# Properties predicted by machine learning for materials that may not exist (not calculations)

With ML-r²SCAN with HSE06's shift, we obtain for Al₃₄.₁Si₇.₃B₁.₃O₃₆.₇N₂₀.₆ glass (remark: a learned potential made the glass; this method failed a lab check) a predicted Tauc gap of 4.83 eV. Calculations on Se-Ti-As glass (32 at.% Ti and 15 at.% As, balance Se) with ML-r²SCAN with HSE06's shift (remark: a learned potential made the glass; this method failed a lab check) yield a predicted Tauc gap of 1.72 eV. Calculations on Lu-Ge-S glass (34 at.% Ge and 20 at.% S, balance Lu) with ML-r²SCAN with HSE06's shift (remark: a learned potential made the glass; this method failed a lab check) yield a predicted Tauc gap of 2.11 eV. With ML-r²SCAN with HSE06's shift, we obtain for As-S-Se glass (30 at.% S and 22 at.% Se, balance As) (remark: a learned potential made the glass; this method failed a lab check) a predicted Tauc gap of 1.68 eV. With ML-r²SCAN with HSE06's shift, we obtain for silicon magnesium zinc zirconium oxide glass (Si₀.₆Mg₀.₂₂Zn₀.₁₂Zr₀.₀₆O₁.₆₆) (remark: a learned potential made the glass; this method failed a lab check) a predicted Tauc gap of 5.68 eV. Calculations on (Si₀.₅₃Hf₀.₄₇)O₂ glass with ML-r²SCAN with HSE06's shift (remark: a learned potential made the glass; this method failed a lab check) yield a predicted Tauc gap of 6.03 eV. Calculations on amorphous Ge7Te71Sb22 with ML-r²SCAN with HSE06's shift (remark: a learned potential made the glass; this method failed a lab check) yield a predicted Tauc gap of 0.52 eV. Calculations on Si₂₈Y₁₀.₉O₃₈.₅N₂₂.₆ glass with ML-r²SCAN with HSE06's shift (remark: a learned potential made the glass; this method failed a lab check) yield a predicted Tauc gap of 4.88 eV. With ML-r²SCAN with HSE06's shift, we obtain for silicon magnesium germanium oxide glass (Si₀.₄₈Mg₀.₂₈Ge₀.₂₄O₁.₇₂) (remark: a learned potential made the glass; this method failed a lab check) a predicted Tauc gap of 5.16 eV. Calculations on aluminum boron calcium oxide glass (Al₀.₆₃B₀.₂₁Ca₀.₁₆O₁.₄₂) with ML-r²SCAN with HSE06's shift (remark: a learned potential made the glass; this method failed a lab check) yield a predicted Tauc gap of 6.00 eV. Calculations on amorphous La54N26Al20 oxide with ML-r²SCAN with HSE06's shift (remark: a learned potential made the glass; this method failed a lab check) yield a predicted Tauc gap of 4.32 eV. Calculations on B-Sb-Al glass (29 at.% Sb and 26 at.% Al, balance B) with ML-r²SCAN with HSE06's shift (remark: a learned potential made the glass; this method failed a lab check) yield a predicted Tauc gap of 1.66 eV. With ML-r²SCAN with HSE06's shift, we obtain for lanthanum strontium aluminum oxide glass (La₀.₅Sr₀.₃₁Al₀.₁₉O₁.₃₄₅) (remark: a learned potential made the glass; this method failed a lab check) a predicted Tauc gap of 4.86 eV. Calculations on (Ga₀.₅Al₀.₅)₂O₃ glass with ML-r²SCAN with HSE06's shift (remark: a learned potential made the glass; this method failed a lab check) yield a predicted Tauc gap of 4.04 eV. With ML-r²SCAN with HSE06's shift, we obtain for amorphous Ti84La16 oxide (remark: a learned potential made the glass; this method failed a lab check) a predicted Tauc gap of 4.12 eV. Calculations on amorphous Sn15Se76S9 with ML-r²SCAN with HSE06's shift (remark: a learned potential made the glass; this method failed a lab check) yield a predicted Tauc gap of 1.36 eV.